Estimates, from a fitted model

# ML-estimated thermal conductivity [W/(m K)]; ML-estimated Debye temperature θ_D [K]; ML-estimated formation enthalpy [eV per atom]; ML-estimated bulk modulus [GPa]; ML-estimated shear modulus μ [gigapascals]
Hg₀.₄₇Fe₀.₅₃Se: 1.50 160 -0.32 38.7 15.7
SrH4SO6: 1.04 340 -1.75 40.8 15.2
Fe₁.₈₇Mg₀.₁₃SiO₄ (Pnma): 2.89 520 -2.26 141 52
BIO₃: 3.00 280 -1.35 31.4 21.8
Yb3Al5S12: 2.03 320 -1.71 64 31.9
GaGeTe₃: 1.04 180 -0.27 35.1 15.9
Mg0.8Sr0.2F2: 4.08 500 -3.94 80 40.3
Cr₃Nb₂O₁₄: 3.80 330 -2.04 31.8 23.1
CuF₃ (copper trifluoride): 4.96 370 -1.59 29.4 31.0
Pt₀.₂₃₅Fe₀.₀₁₅TiS₂: 1.33 350 -1.36 73 38.2
Cs2KYbBr6: 0.73 130 -2.15 15.6 8.0
BaAg₂SiSe₄: 0.469 180 -0.90 42.3 15.9
PdNiSn: 31.6 270 -0.43 148 45.5
Y2Hf2BaH2O7: 1.88 400 -3.23 111 65
RbTeI₃: 0.377 110 -0.76 12.2 5.9
Sr(BiSe₂)₂: 0.76 180 -0.84 42.0 21.4
Nb₅S₄: 10.9 380 -0.99 142 68
Nd3Zn3Fe4O13: 4.47 460 -2.43 160 64
Rb₄V₂S₄O₃ (Pnma): 0.96 190 -1.71 22.0 10.3
Cs₃Sb₇: 0.75 120 -0.37 12.4 6.5
GeMo₃S₈: 9.2 320 -0.79 61 37.0
Ti₀.₂₅₁₇Ce₀.₇₅₅₂S₂: 1.16 290 -2.00 67 32.4
Ba₄Sr₅O₉: 2.55 350 -2.97 83 46.8
ScSnS: 16.7 310 -1.39 69 38.4